Output of a DFT surrogate for known or invented materials (not calculations).

Within ML-r²SCAN, ordered Cd0.75Mg0.25S [No. 121] is found to have a vibrational Helmholtz free energy at 1000 K of -391 meV per atom.